Estimates for ideal, clean interfaces

Within estimated r²SCAN+rVV10, C40 NbGe2(10-11)/hexagonal AlN(11-20) (remark: this method failed a lab check: work of separation) is found to have a W_sep of 1.87 J/m^2.
Within estimated r²SCAN+rVV10, Cmc21 MoP2(010) on P63mc ZnO(11-20) (remark: this method failed a lab check: work of separation) is found to have a W_sep of 1.16 J/m^2.
I4/mmm TiAl3(112) on P21/c MoO2(010) was studied in estimated r²SCAN+rVV10, where its W_sep equals 2.75 J/m^2.
Within estimated r²SCAN+rVV10, cubic FeRh(100)/cubic CoGa(110) is found to have a W_sep of 4 J/m^2.
monoclinic ZrTe3(10-1)/cubic FeS2(100) was studied in estimated r²SCAN+rVV10 (remark: this method failed a lab check: work of separation), where its W_sep equals 0.85 J/m^2.
Within estimated r²SCAN+rVV10, hexagonal LiPd(0001)/fcc Co(100) is found to have a W_sep of 3.19 J/m^2.
Within estimated r²SCAN+rVV10, Pm-3m SrTl(111) on P4/mmm SrNb4O6(001) is found to have a W_sep of 1.61 J/m^2.
α-MoB(001)/orthorhombic TiSi(001) was studied in estimated r²SCAN+rVV10, where its W_sep equals 3.25 J/m^2.
Within estimated r²SCAN+rVV10, C15 NdMg2(111)/hexagonal FeSn(0001) is found to have a W_sep of 2.65 J/m^2.
Within estimated r²SCAN+rVV10, antiperovskite Ti3AlN(110)/orthorhombic Cr3C2(100) is found to have a W_sep of 4.91 J/m^2.
cubic Lu2Ti2O7(100)/orthorhombic ScAlN2(010) [wurtzite (10-10)] was studied in estimated r²SCAN+rVV10, where its W_sep equals 1.54 J/m^2.
Within estimated r²SCAN+rVV10, trigonal SiTe2(01-11)/orthorhombic Rb2S3(010) (remark: this method failed a lab check: work of separation) is found to have a W_sep of 0.32 J/m^2.